compound; space group; method; interband ε2 (5 eV)
Fe7CoAlSn; R3m, No. 160; ML-DFT (r2SCAN); 6.56
Zr5Pb3Se; P63/mcm, No. 193; ML-r²SCAN+rVV10; 12.4
La2GaSn2; C2/m, No. 12; ML-DFT (r2SCAN); 8.5
La9AlNi6Pt3; R3m, No. 160; ML-DFT (r2SCAN); 6.83